ML-DFT (r2SCAN) gives monoclinic Na4Ca2MgHf2N6 [C2/m, no. 12] a shear modulus of 47.7 GPa.
ML-r2SCAN+rVV10 gives Mg4Cr3Te3Se6S [C2] a shear modulus of 15.2 GPa.
an ML model of a dielectric-dependent hybrid+SOC gives the β-Al0.5In0.25Ga1.25O3/β-AlGaO3 heterojunction on β-Al0.5Ga1.5O3(010) (remark: this method failed a lab check) a valence band offset Ev(β-Al0.5In0.25Ga1.25O3) − Ev(β-AlGaO3) of 0.13 eV.
ML-r2SCAN+rVV10 with HSE06 band edges gives strontium molybdate (001) with a nickel (001) overlayer a ΦBn of 0.96 eV.
ML-DFT (r2SCAN) gives non-crystalline Y2O3–SiO2–Sc2O3 (35.5 mol% Y2O3, 58.2 mol% SiO2, 6.4 mol% Sc2O3) (remark: a learned potential made the glass) an estimated energy gap including band tails of 4.55 eV.
ML-r2SCAN+rVV10 predicts that amorphous Ge86B14 oxide (remark: a learned potential made the glass) has a modulus of elasticity of 41.2 GPa.
ML-r2SCAN+rVV10 predicts that non-crystalline Ag45Ge55 (at.%) (remark: a learned potential made the glass) has a modulus of elasticity of 56 GPa.
an ML model of a dielectric-dependent hybrid+SOC predicts that the β-In0.5Al1.5O3/β-Ga1.5Al0.5O3 heterojunction on β-AlIn0.25Ga0.75O3(−201) (remark: this method failed a lab check) has a valence band offset Ev(β-Al1.5In0.5O3) − Ev(β-Al0.5Ga1.5O3) of 0.00 eV.
ML-DFT (r2SCAN) gives an isolated Ti impurity in cubic Au [Fm-3m, no. 225] an E_sol relative to the pure solute element of -1.16 eV.
an ML model of a dielectric-dependent hybrid+SOC gives the Sr0.5Ba0.5TiO3/lead zirconate heterojunction on BaTiO3(001) (remark: this method failed a lab check) a valence band offset Ev(Ba0.5Sr0.5TiO3) − Ev(PbZrO3) of -0.52 eV.
ML-r2SCAN+rVV10 predicts that tetragonal Tl2YbGeS4 [I-42m, no. 121] has an estimated energy gap of 0.08 eV.
ML-r2SCAN+rVV10 gives P42/mnm FeF2(001) on Fm-3m RbBr(100), fit 3 (remark: this method failed a lab check) an ideal work of separation (W_sep) of 0.49 J m⁻².